Within ML-r²SCAN+rVV10, monolayer bismuth telluride contacted by palladium (110) is found to have an unrelaxed interfacial cleavage energy of 2.61 J m⁻².
monolayer zirconium diselenide contacted by nickel (111) was studied in ML-r²SCAN+rVV10, where its unrelaxed interfacial cleavage energy equals 1.33 J m⁻².
monolayer GeS on TiN(100) was studied in ML-r²SCAN+rVV10, where its unrelaxed interfacial cleavage energy equals 0.81 J m⁻².
Within ML-r²SCAN+rVV10, monolayer molybdenum disulfide contacted by tungsten disilicide (110) is found to have an unrelaxed interfacial cleavage energy of 0.95 J m⁻².
monolayer zirconium disulfide contacted by yttrium (0001) was studied in ML-r²SCAN+rVV10, where its unrelaxed interfacial cleavage energy equals 3.01 J m⁻².
monolayer gallium selenide contacted by HfSiS was studied in ML-r²SCAN+rVV10, where its unrelaxed interfacial cleavage energy equals 0.27 J m⁻².
monolayer Bi2Te3 on Cd(0001) was studied in ML-r²SCAN+rVV10, where its unrelaxed interfacial cleavage energy equals 0.47 J m⁻².
Within ML-r²SCAN+rVV10, monolayer hafnium disulfide contacted by CuZn (110) is found to have an unrelaxed interfacial cleavage energy of 0.50 J m⁻².
Within ML-r²SCAN+rVV10, monolayer WSi2N4 on HfSiS is found to have an unrelaxed interfacial cleavage energy of 0.32 J m⁻².
Within ML-r²SCAN+rVV10, monolayer zirconium nitride chloride contacted by palladium (110) is found to have an unrelaxed interfacial cleavage energy of 0.65 J m⁻².
monolayer tungsten diselenide contacted by Cu3Au (111) was studied in ML-r²SCAN+rVV10, where its unrelaxed interfacial cleavage energy equals 0.69 J m⁻².
Within ML-r²SCAN+rVV10, monolayer Sb2Te3 on Ni(100) is found to have an unrelaxed interfacial cleavage energy of 2.68 J m⁻².
Within ML-r²SCAN+rVV10, monolayer WSSe (Se side down) contacted by iridium (111) is found to have an unrelaxed interfacial cleavage energy of 0.98 J m⁻².
Within ML-r²SCAN+rVV10, monolayer phosphorene contacted by ruthenium (10-11) is found to have an unrelaxed interfacial cleavage energy of 4.95 J m⁻².
monolayer tungsten disulfide contacted by CuZn (110) was studied in ML-r²SCAN+rVV10, where its unrelaxed interfacial cleavage energy equals 0.53 J m⁻².
monolayer bismuth oxyiodide contacted by rhodium ditelluride was studied in ML-r²SCAN+rVV10, where its unrelaxed interfacial cleavage energy equals 0.24 J m⁻².
monolayer germanium selenide contacted by antimony (0001) was studied in ML-r²SCAN+rVV10, where its unrelaxed interfacial cleavage energy equals 0.36 J m⁻².
Within ML-r²SCAN+rVV10, monolayer bismuth oxybromide contacted by Ta2Se is found to have an unrelaxed interfacial cleavage energy of 0.27 J m⁻².
Within ML-r²SCAN+rVV10, monolayer titanium trisulfide contacted by lead (100) is found to have an unrelaxed interfacial cleavage energy of 0.43 J m⁻².
Within ML-r²SCAN+rVV10, monolayer MoSi2N4 contacted by niobium diselenide is found to have an unrelaxed interfacial cleavage energy of 0.30 J m⁻².
Within ML-r²SCAN+rVV10, monolayer MoSe2 on HfSiS is found to have an unrelaxed interfacial cleavage energy of 0.30 J m⁻².
Within ML-r²SCAN+rVV10, monolayer zirconium nitride chloride contacted by Nb2CS2 is found to have an unrelaxed interfacial cleavage energy of 0.25 J m⁻².
Within ML-r²SCAN+rVV10, monolayer MoSSe (S side down) contacted by ruthenium (10-10) is found to have an unrelaxed interfacial cleavage energy of 1.81 J m⁻².
Within ML-r²SCAN+rVV10, monolayer PdSe2 on Ta(110) is found to have an unrelaxed interfacial cleavage energy of 5.60 J m⁻².